Estimates, from a fitted model

Columns: ML-estimated band gap E_g [eV]; ML-estimated volume per atom [Å³]; ML-estimated high-frequency dielectric constant; ML-estimated Debye temperature [K]
FeAg2S4Ge: 1.91 21 6.7 244
Yb3Y13O24: 4.65 14.6 3.5 462
Rb0.1K0.9Cl: 8.24 32 2.2 219
Si0.85Mo0.15Br4: 2.41 34 3.6 119
silver cadmium gallium sulfide (AgCd3GaS5): 2.28 23 5.4 228
gallium molybdenum tungsten sulfide (GaMo3.8W0.2S8): 0.61 17.7 11 374
Cr0.47As1.53Se3: 0.95 24 13 197
Br1 Gd1 H2 O5: 4.95 12.2 3.3 302